Surrogate-model predictions

## monoclinic HfO2, As_Hf-W_Hf pair
surrogate HSE06 results
complex binding energy for total charge -3: 0.4 eV